Surrogate-model predictions

S on O's site next to interstitial Mn in β-Ga2O3 [C2/m] was studied in ML-HSE06 hybrid DFT (remark: shallow levels aren't counted), where its transition level above valence band (+2/+1) equals 2.55 eV.
Within ML-estimated r2SCAN meta-GGA, diffusion of interstitial Ti in SiC [P63mc] (4H, +4 charge state) is found to have a migration barrier of 2.33 eV.
Diffusion of interstitial C in HfO2 [P21/c] (monoclinic, neutral) was studied in surrogate r2SCAN meta-GGA, where its migration barrier equals 2.09 eV.
The Ge_Al–Mg_Al center in θ-Al2O3 was studied in ML-HSE06 hybrid DFT, where its binding energy (positive if they attract) (Ge_Al(+1) + Mg_Al(-1) → Ge_Al–Mg_Al(0)) equals 0.6 eV.